Estimates for ideal, clean interfaces

film of L12 ScRh3(111) on trigonal tantalum hemicarbide (0001) | estimated r2SCAN+rVV10 | interfacial work of separation: 5.3 J/m^2
film of orthorhombic Zr3AlN(001) on orthorhombic CaTi2O4(010) | estimated r2SCAN+rVV10 | interfacial work of separation: 2.8 J/m^2
ruthenium(0001) in contact with B-terminated scandium diboride (0001) | estimated r2SCAN+rVV10 (remark: this method has passed no lab check, and failed one on pairs that react) | interfacial work of separation: 5.9 J/m^2
Pd(001) on MoSi-ended Mo3Si(001) (A15 structure) | estimated r2SCAN+rVV10 (remark: this method has passed no lab check, and failed one on pairs that react) | interfacial work of separation: 4.4 J/m^2
film of cubic MgRh2O4(110) on cubic barium fluoride (110) | estimated r2SCAN+rVV10 | interfacial work of separation: 1.4 J/m^2
film of tetragonal pentatantalum trisilicide (110) on cubic V3Sb(110) | estimated r2SCAN+rVV10 | interfacial work of separation: 5.2 J/m^2
film of tetragonal Hf2Ge(101) on trigonal Ag2BaS2(10-11) | estimated r2SCAN+rVV10 (remark: this method failed a lab check: work of separation) | interfacial work of separation: 1.6 J/m^2
P42/mnm MgF2(110) on P21 Te2O5(001) | estimated r2SCAN+rVV10 | interfacial work of separation: 0.8 J/m^2
film of α-Pt2Si(101) on CdSb-type zinc monoarsenide (001) | estimated r2SCAN+rVV10 (remark: this method failed a lab check: work of separation) | interfacial work of separation: 1.8 J/m^2
film of marcasite-type osmium diantimonide (010) on rhombohedral germanium telluride (11-20) | estimated r2SCAN+rVV10 | interfacial work of separation: 1 J/m^2
Pnma Co2Si(001) on I4/mmm WSi2(001) | estimated r2SCAN+rVV10 | interfacial work of separation: 4 J/m^2
R32 Ni3Se2(10-11) on I-4 ZnIn2Se4(100) | estimated r2SCAN+rVV10 (remark: this method failed a lab check: work of separation) | interfacial work of separation: 0.6 J/m^2